Machine-learning estimates, not calculations

Within surrogate r2SCAN, the +2 state of Ag atom at an interstitial site in ZnTe (zinc-blende) is found to have a migration enthalpy of 0.46 eV.
K substituting B and migrating via a B vacancy, q = +1 in zinc-blende BAs was studied in ML-HSE06, where its migration barrier equals 3.5 eV.
Migration of interstitial Ti in Y2O3 (space group Ia-3) (bixbyite, charge +3) was studied in estimated HSE06, where its rate-limiting migration barrier equals 1.9 eV.
Within ML-r2SCAN, Ti on interstitial sites [+1] in 3C-SiC is found to have a hopping barrier for long-range diffusion of 2.16 eV.
Interstitial F atoms in fcc Pt was studied in ML-r2SCAN, where its migration energy equals 1.07 eV.
Within ML-HSE06, Zn atom at an interstitial site in the +2 charge state in β-Si3N4 is found to have an energy barrier for diffusion (excluding formation) of 0.09 eV.
Interstitial Cd with charge +2 in polar orthorhombic HfO2 was studied in surrogate HSE06, where its long-range migration barrier equals 1.66 eV.
S migration by the interstitial mechanism in LaAlO3 (space group R-3c) (rhombohedral, charge 0) was studied in ML-HSE06, where its migration barrier equals 1.29 eV.
Tellurium hopping via vacancies in GaAs (space group F-43m) (zinc-blende, on As's site, paired with a vacancy of As, charge +4) was studied in ML-HSE06, where its migration barrier equals 2.22 eV.
Within ML-estimated r2SCAN, the +3 state of N_O + V_O complex in Y3Al5O12 (space group Ia-3d) (garnet) is found to have an energy barrier for diffusion (excluding formation) of 1.33 eV.
Within ML-estimated HSE06, I in interstitial configuration carrying total charge +3 in ZrO2 (space group P21/c) (monoclinic) is found to have a migration barrier of 2.17 eV.
Within ML-r2SCAN, P_i(+1) in La2O3 (space group P-3m1) (hexagonal) is found to have a long-range migration barrier of 1.23 eV.